Estimates, from a fitted model

# ML-estimated formation enthalpy [eV/atom]; ML-estimated polycrystalline bulk modulus [GPa]; ML-estimated Debye temperature [kelvin]; ML-estimated coefficient of linear thermal expansion [10⁻⁶ K⁻¹]
Cs4B2O5 (C2/c, No. 15), -2.27, 29.7, 177, 24
GaSiMo, -0.35, 168, 518, 9
Cu-Pb-Mn compound Cu2.7Pb0.8Mn0.2, 0.05, 104, 238, 18
strontium manganese oxide Sr2MnO (Fm-3m, No. 225), -1.37, 35.0, 215, 21
Ti-Zn-Au compound Ti2ZnAu, -0.33, 135, 309, 12
chromium strontium oxide CrSr5O8, -2.87, 89, 382, 13
CsC, -0.02, 14.7, 123, 27
CuC2Se5, 0.28, 18.2, 163, 19
TiIn2I9, -0.68, 10.6, 105, 27
aluminum phosphide Al2P, -0.37, 74, 472, 11
Li-Au compound LiAu, -0.48, 65, 202, 29
lanthanum nickel manganese oxide La4Ni2.95Mn0.05O9.78, -2.75, 154, 399, 13
rubidium copper bromide RbCuBr3, -1.14, 15.2, 136, 31
Ni3ClF9, -1.74, 48.8, 344, 21
samarium cobalt iron oxide SmCo0.9Fe0.1O2.982, -2.61, 182, 456, 10
CoSF, -1.31, 77, 380, 13
Br2O2Sr3, -2.93, 50, 257, 19
CoH2SeO5, -1.05, 47.5, 359, 17
Eu-Pt compound Eu3Pt2, -0.93, 51, 155, 18
lanthanum manganese selenide La2MnSe3, -1.86, 60, 228, 13
cerium phosphide Ce3P11, -0.85, 69, 337, 11
Si2Zn7, 0.00, 80, 300, 21
GeOs2, 0.11, 286, 299, 7.9
Sc-Ag compound ScAg3, -0.21, 94, 249, 17